Surrogate-model predictions

| Formula | Theory | Remark | Work of separation (WoS) [J m⁻²] |
|---|---|---|---|
| Nb5Ge3(110) [I4/mcm]/niobium digermanide (10-11) [P6_222] | ML-predicted r2SCAN+rVV10 | - | 3.4 |
| TiTc(111) [Pm-3m]/PtSn2(111) [Fm-3m] | ML-predicted r2SCAN+rVV10 | - | 4.07 |
| tetrairon nitride (100) [Pm-3m]/Nb3Si(100) [P4_2/n] | ML-predicted r2SCAN+rVV10 | - | 4.69 |
| Pm-3m BaMoO3(110) on Pm-3m SrTiO3(110) | ML-predicted r2SCAN+rVV10 | this method failed a lab check: work of separation | 3.27 |
| tungsten diselenide (0001) [P6_3/mmc]/lithium selenide (110) [Fm-3m] | ML-predicted r2SCAN+rVV10 | - | 0.27 |
| samarium oxysulfide (0001) [P-3m1]/barium zinc oxysulfide (110) [Cmcm] | ML-predicted r2SCAN+rVV10 | - | 1.09 |
| boron arsenide (100) [F-43m]/bismuth phosphate (10-10) [P3_121] | ML-predicted r2SCAN+rVV10 | - | 1.42 |
| P63/mmc V2AlC(10-10) on P6/mmm LaCu2(10-10) | ML-predicted r2SCAN+rVV10 | - | 2.3 |